Machine-learning estimates, not calculations

Compound & Symmetry & Case & Functional & Result \\
\hline
zinc-blende GaP & - & O_P-Re_Ga pair & ML-HSE06 & binding energy (positive if they attract) (Fermi level at the valence band's top) -0.43 eV \\
zinc-blende GaAs & - & Se on As's site next to interstitial F & ML-predicted HSE06 & neutral-state association energy 1.7 eV \\
diamond-cubic Ge & Fd-3m & N on Ge's site next to O on Ge's site & estimated HSE06 & defect-pair binding energy for N_Ge(0) + O_Ge(+1) → N_Ge–O_Ge(+1) 2.5 eV \\
zinc-blende ZnS & - & complex of a Ge_Zn substitution and interstitial H & ML-estimated HSE06 & binding energy (positive if they attract) (Ge_Zn(0) + H_i(-1) → Ge_Zn–H_i(-1)) 0.54 eV \\
h-BN & P63/mmc & one O atom in place of a host N atom and an extra Cl atom between lattice sites on neighbouring sites & ML-HSE06 & energy lowering upon pairing, O_N(+1) + Cl_i(0) → O_N–Cl_i(+1) 0.75 eV \\
monoclinic ZrO2 & - & S on O's site next to interstitial Fe & surrogate HSE06 & stabilization energy of the pair in S_O(+4) + Fe_i(+2) → S_O–Fe_i(+6) -0.77 eV \\
c-Si & - & extra F atom between lattice sites adjacent to Se substituting for Si & surrogate HSE06 & reaction energy gain for Se_Si(+1) + F_i(-1) → Se_Si–F_i(0) 1.09 eV \\
wurtzite AlN & - & B on Al's site next to Re on Al's site & estimated HSE06 & binding energy for E_F pinned at the valence band's top -0.23 eV \\
alpha-Al2O3 & - & interstitial Cu atom and interstitial Cu on neighbouring sites & estimated HSE06 & stabilization energy of the pair in Cu_i(+2) + Cu_i(+3) → Cu_i–Cu_i(+5) -1.57 eV \\
wurtzite ZnO & - & 1NN complex of one Re atom in place of a host Zn atom with the Be-on-Zn substitution & surrogate HSE06 & E_B (neutral) 0.09 eV \\
hexagonal La2O3 & - & C_O-Li_La pair & estimated HSE06 & binding energy (positive if they attract) (between neutral defects) 5.32 eV \\
InGaZnO4 & P2/m & nearest-neighbor pair of Al replacing a Ga atom and Ag replacing a Ga atom, an ordered alloy & ML-estimated HSE06 & association energy for Ag_Ga(-1) + Al_Ga(0) → Ag_Ga–Al_Ga(-1) 0.14 eV \\